Surrogate-model predictions

ML-r²SCAN+rVV10 run on Ce(111) in contact with V-terminated V2AlC(0001) (remark: this method has passed no lab check, and failed one on pairs that react) finished: interface separation energy = 3.4 J/m2
ML-r²SCAN+rVV10 run on Pca21 HfO2(100) on Ama2 Sr2GeSe4(100) finished: work of separation per unit area = 0.5 J/m2
ML-r²SCAN+rVV10 run on Zr2Se(100) covered by CoPt(001) finished: work of separation per unit area = 3.7 J/m2
ML-r²SCAN+rVV10 run on TaSi2(10-11) covered by Mn2Au(001) finished: work of separation per unit area = 3.6 J/m2